Estimated by a model fitted to DFT

Substitutional Re on the Ga sublattice diffusing with a Ga vacancy, q = -4 in β-Ga2O3 was studied in ML-r2SCAN, where its migration enthalpy equals 2.34 eV.

As_i carrying total charge +1 in HfZrO4 (space group Pc) (ordered ferroelectric) was studied in estimated HSE06, where its diffusion barrier equals 1.19 eV.